Wherever a method is named below, the value is a machine-learned estimate of what it would give, not a calculation or measurement. Some random noise has been added.

Based on surrogate HSE06, the total binding energy (energy released on assembling the neutral cluster from isolated neutral defects) for the vacancy-centred Zn2Be2V cluster in Ge is estimated at 3.0 eV.
The short answer is that the surrogate HSE06 binding energy (separated minus paired, all defects neutral) for an interstitial Sc atom paired with substitutional As on the Si site at nearest-neighbour distance in Si (Fd-3m) is 0.4 eV.
The surrogate r2SCAN data give the best-site segregation energy for In occupying one Si site placed at the Lu3Si5-on-Si(111) interface (remark: an idealized interface) as about -1.0 eV.
If surrogate HSE06 is used for ZnTe containing a single Ag interstitial and interstitial Zr as nearest neighbours (remark: all defects neutral), the resulting defect-defect binding energy is 0.2 eV.
In the case of Zn at a site normally held by Si at the boundary between Si(110) and a film of Ta5B6 (remark: an idealized interface), the segregation energy from surrogate r2SCAN is -1.9 eV.
The interfacial work of separation for sinoite-type Si2N2O(010) covered first with C at a coverage of 0.56 ML and then with In(101) (remark: not checked against measurements), according to surrogate r2SCAN, is 0.2 J/m2.
For a complex of H on the Ge sublattice and one Li atom in place of a host Si atom at nearest-neighbour separation in SiGe, ordered as zinc blende (the real alloy is random), we find the surrogate HSE06 pairing energy (isolated neutral defects minus neutral pair, positive if bound) to be 1.9 eV.
In this work, the interface segregation energy (lowest-energy interface site minus semiconductor bulk site) for the Cr interstitial at the TiC (rock salt)/Si(111) interface (remark: an idealized interface) at the surrogate r2SCAN level is about -2.6 eV.
System: C-ended ζ-Fe2N-type W2C(110) covered first with 6.3e14 O atoms per square centimetre and then with W(110) (remark: this method has passed no lab check, and failed one on pairs that react); functional: surrogate r2SCAN+rVV10; work of separation after relaxation: 2.1 J/m².
Next is an interstitial Mo atom bound to a complex of one vacancy and four As on adjoining lattice sites in germanium, where surrogate HSE06 puts the interstitial detachment energy (cost of moving the added interstitial far from the cluster, all species neutral) at 2.0 eV.
The surrogate HSE06 value of the trapping energy (energy released when the neutral cluster binds one more neutral interstitial) for silicon containing one Ru atom in an interstitial position attached to a single AlV defect is 3.24 eV.
